{"formula": "Pd", "sg": "Fm-3m", "case": "dilute Ba solute", "xc": "ML-r2SCAN meta-GGA", "heat of solution from its element [eV]": 0.56}
{"formula": "Pr(OH)2I", "sg": "P2_1/m, monoclinic", "xc": "ML-HSE06 hybrid DFT", "remark": "4f levels left out", "predicted band gap [eV]": 4.12}
{"formula": "TbAgTe2", "sg": "I4_1md, tetragonal", "xc": "ML-rev-vdW-DF2", "formation energy [eV/atom]": -0.89}
{"formula": "Im-3m Mo(100) on Ibam SiSe2(010)", "xc": "ML-r²SCAN+rVV10 with HSE06 band edges", "remark": "this method failed a lab check", "electron barrier [eV]": 1.36}
{"formula": "Ba12PdAu5", "sg": "C2/m, monoclinic", "xc": "ML-r²SCAN+rVV10", "predicted band gap [eV]": 0.00}
{"formula": "La2Si2O5Se2", "sg": "C2/m, monoclinic", "xc": "ML-r2SCAN meta-GGA", "static dielectric constant": 12.7}
{"formula": "CuZnO2", "sg": "Pmc21", "case": "Cu and Zn on each other's sites, charge: 0", "xc": "ML-r2SCAN meta-GGA", "energy to exchange two nearby atoms [eV]": 0.53}
{"formula": "SrSc2Ti3O10", "sg": "P-1, triclinic", "case": "O monovacancy (V_O)", "xc": "ML-HSE06 hybrid DFT", "remark": "further charges may be stable", "transition level above valence band (0/-1) [eV]": 4.26}
{"formula": "junction between InxGa1−xAs (x = 0.0625) and AlP (substrate: GaAs(001))", "xc": "ML-HSE06 + spin-orbit coupling", "remark": "this method failed a lab check", "hole barrier from the first layer into the second [eV]": 0.95}
{"formula": "ZnO", "sg": "I4/mcm, tetragonal", "case": "one zinc and one oxygen atom with their lattice sites swapped, charge: 0", "xc": "ML-r2SCAN meta-GGA", "energy to exchange two nearby atoms [eV]": 8.70}
{"formula": "Sr8Si3Sn2Se16", "sg": "P2_1/c, monoclinic", "xc": "ML-GW (G0W0 from r²SCAN)", "predicted band gap [eV]": 3.15}
{"formula": "P-6m2 TaN(11-20) on Pbcn CaNb2O6(010), fit 2", "xc": "ML-r²SCAN+rVV10", "remark": "this method failed a lab check", "work of separation [J/m²]": 2.48}
{"formula": "Sc3PS6", "sg": "Cm, monoclinic", "case": "(010) facet", "xc": "ML-RPBE", "adsorption energy of N by RPBE [eV]": 0.80}
{"formula": "junction between KTaxSb1−xO3 (x = 0.25) and KTaO3 (substrate: KTaO3(001))", "xc": "an ML model of a dielectric-dependent hybrid + spin-orbit coupling", "remark": "this method failed a lab check", "hole barrier from the first layer into the second [eV]": -0.25}
{"formula": "La2Te4CuZn3", "sg": "P-4m2, tetragonal", "xc": "ML-r2SCAN meta-GGA", "shear modulus [GPa]": 22.5}
{"formula": "amorphous (ZnO)0.598(Ga2O3)0.22(HfO2)0.183", "xc": "ML-r²SCAN+rVV10", "remark": "a learned potential made the glass", "density [g/cm³]": 6.17}
{"formula": "FePd3Al4", "sg": "R3", "case": "(10-14) surface", "xc": "ML-r2SCAN meta-GGA", "work function [eV]": 4.43}
{"formula": "Th3Ni3Sb4", "sg": "P-4m2", "xc": "ML-r2SCAN meta-GGA", "predicted band gap [eV]": 0.09}
{"formula": "MnV3C4", "sg": "Pm-3m", "xc": "ML-r2SCAN meta-GGA", "bulk modulus [GPa]": 284}
{"formula": "SrBiCoTiO6", "sg": "P4mm, tetragonal", "xc": "ML-HSE06 hybrid DFT", "electronic permittivity": 5.62}
{"formula": "NiCd2HgS4", "sg": "I-4, tetragonal", "xc": "ML-r²SCAN+rVV10", "remark": "without LO-TO splitting", "highest zone-center phonon frequency [cm-1]": 318}
{"formula": "Pd5B2 on top of InAlAs2(110)", "xc": "ML-r2SCAN meta-GGA", "interface energy [J/m²]": 0.43}
{"formula": "BaPd2S4", "sg": "P2_1/m, monoclinic", "case": "S monovacancy (V_S)", "xc": "ML-DD-RSH-CAM", "remark": "further charges may be stable", "transition level above valence band (+1/0) [eV]": 0.37}
{"formula": "Nb3Ga on GaN(0001)", "xc": "ML-r2SCAN meta-GGA", "interface energy [J/m²]": 0.64}